Rough figures, taken from calculations and perturbed at random.

If approximate DFT-r2SCAN is used for a substitutional In impurity (Al or Ga site) at the Al0.25Ga0.75As/GaAs(001) interface (1.56×10¹⁴ per cm²), the resulting energy change on moving the impurity from the main interface site to the Ga site in the first atomic layer of GaAs is 0.03 eV.
The maximum E_saddle among steps that move the dopant that approximate DFT-r2SCAN assigns to Si migration by the vacancy mechanism in Mo (Im-3m, bcc, on Mo's site, paired with a vacancy of Mo) is 0.5 eV.
For the fluorine-nitrogen pair (F_O–N_O) in tetragonal germanium dioxide, the metastable trap level Et − Ev (3+/2+) expected from approximate DFT-HSE06 is about 0.40 eV.
For NiAl(110) deposited on Sr-ended SrHfO3(101) (remark: this method failed a lab check: a work of adhesion's change between two substrates), approximate r2SCAN+rVV10 gives the interfacial work of separation as about 1.9 J/m2.
For the change in the band offsets of In0.25Ga0.75N relative to GaN of Cl_i at the In0.25Ga0.75N/GaN(0001) heterointerface (2.85×10¹⁴ per cm²), approximate DFT-HSE06 yields about 0.99 eV.
The approximate DFT-r2SCAN functional places the ΔE relative to the closest pair (lowest found, q = -1, d = 4.47 Å) for the aluminum-beryllium pair (Al_Ga–Be_Ga) in monoclinic gallium oxide at about -0.38 eV.
For Ge on Si's site next to a vacancy of Si in beta-Si3N4 (P63/m) (remark: Ge_Si–v_Si can rearrange into a lower defect; v_Si can rearrange into a lower defect), the approximate DFT-r2SCAN binding energy Eb ((Ge_Si-v_Si)′ from Ge_Si^{×} + v_Si′, positive means attraction) is about 0.19 eV.
The value we adopt for the approximate DFT-HSE06 dopant energy at the interface relative to that in bulk Si0.5Ge0.5 of substitutional Te on Ge or Si sites at the Si0.5Ge0.5/Si(001) interface (1.69×10¹⁴ per cm²) (remark: the alloy is an ordered stand-in) is -0.14 eV.
Applied to C2/m CuAl(001) on Fm-3m TaN(100), approximate r2SCAN+rVV10 gives the interfacial work of separation as about 1.49 J/m2.
The table lists the approximate DFT-HSE06 metastable trap level Et − Ev (+/0) for Ge on Si's site next to interstitial Cu in α-quartz SiO2 (P3221) as 4.94 eV.
